Rough figures, taken from calculations and perturbed at random.

Here the average segregation energy per defect for a Σ3(111) grain boundary in Co with N for its tight atom, in a 4-fold cell is given by approximate r2SCAN (Ansatz) as 1.1 eV.
The energy to move the impurity from the Si0.25Ge0.75 interior to the germanium interior that approximate r2SCAN meta-GGA assigns to Te substituting for Ge or Si at the interface of Ge grown on Si0.25Ge0.75(001) (1.59×10¹⁴ per cm²) (remark: the alloy is an ordered stand-in) is -0.03 eV.
The p-type SBH obtained with approximate r2SCAN with HSE06 band edges for NbRh on c-BN(110) (remark: this method failed its lab check) is about 3.0 eV.
The strongest segregation energy for Mo in the Ti matrix (T = 550 K), according to approximate r2SCAN meta-GGA, is -0.4 eV.
If approximate r2SCAN+rVV10 with HSE06 band edges is used for LaOBr on GeI2 (remark: this method failed a lab check: barrier for holes), the resulting valence-band offset (GeI2 minus LaOBr) is about 1.3 eV.
